Neither calculated nor measured, every value below is a machine-learned model's estimate of what the named method would find. Some random noise has been added.

Based on surrogate r²SCAN, the segregation energy per dopant atom for the Ti_i defect at the buried interface of amorphous Al2Hf2O7-covered Si(001) (remark: an idealized interface; a learned potential made the glass) is estimated at about -0.7 eV.
Within surrogate r²SCAN, the work of separation for CaF2(111) coated with Nb(110), with hydrogen at 12.6 atoms per nm² at the boundary (remark: not checked against measurements) comes to about 0.14 J/m2.
For Mn on Ge's site next to interstitial O in zinc-blende SiGe (F-43m, an ordered alloy), we find the surrogate HSE binding energy E_b for neutral pair from neutral constituents (> 0 is attractive) to be 1.2 eV.
For reference, the surrogate HSE binding energy of the complex (neutral defects, positive = bound) for F on O's site next to N on O's site in HfSiO4 (I41/amd) is about 5.1 eV.
Note on interstitial iron next to interstitial tungsten in cubic diamond (C): binding energy (neutral defects, energy cost of separating the pair) with surrogate HSE is 4.14 eV.
Within surrogate HSE, the binding energy (positive if they attract) (between neutral defects) for N on Si's site next to Re on Si's site in diamond cubic Si (Fd-3m) comes to 2.19 eV.
We report the surrogate HSE stepwise interstitial binding energy for a cluster of two S substituted next to a vacancy in diamond cubic Si (Fd-3m) after capturing interstitial carbon (remark: all defects neutral) as about 2.25 eV.
